Mn (R-3m), dilute Sc solute by ML-r2SCAN+rVV10 → solution energy relative to the elemental solute -0.01 eV
face-centered cubic Pt, single iridium impurity atom by ML-DFT-r2SCAN → solution energy relative to the elemental solute 0.07 eV
Bi (R3̄m), single silver impurity atom by ML-r2SCAN+rVV10 → solution energy relative to the elemental solute 1.09 eV
Al (P6₃/mmc), single scandium impurity atom by ML-DFT-r2SCAN → solution energy relative to the elemental solute -1.16 eV
fcc Cu, single magnesium impurity atom by ML-DFT-r2SCAN → solution energy relative to the elemental solute 0.07 eV
Ti (P6₃/mmc), single gold impurity atom by ML-DFT-r2SCAN → solution energy relative to the elemental solute -0.86 eV
Fe (P6₃/mmc), single indium impurity atom by ML-DFT-r2SCAN → solution energy relative to the elemental solute 0.93 eV
Nb (Im-3m), dilute Pt solute by ML-DFT-r2SCAN → solution energy relative to the elemental solute -1.91 eV
Ir (Fm-3m), dilute Cr solute by ML-DFT-r2SCAN → solution energy relative to the elemental solute -0.88 eV
bct In, single rhodium impurity atom by ML-DFT-r2SCAN → solution energy relative to the elemental solute -0.12 eV
W (Im3̄m), single aluminum impurity atom by ML-DFT-r2SCAN → solution energy relative to the elemental solute 0.02 eV
Ag (P63/mmc), dilute Ta solute by ML-DFT-r2SCAN → solution energy relative to the elemental solute 2.20 eV
A15 Cr, single sulfur impurity atom by ML-DFT-r2SCAN → solution energy relative to the elemental solute 0.85 eV
Mo (Im-3m), dilute V solute by ML-DFT-r2SCAN → solution energy relative to the elemental solute -0.51 eV
P (Cmce), dilute boron substitutional by ML-r2SCAN+rVV10 → solution energy relative to the elemental solute 0.88 eV
Ru (P6₃/mmc), single manganese impurity atom by ML-DFT-r2SCAN → solution energy relative to the elemental solute 0.14 eV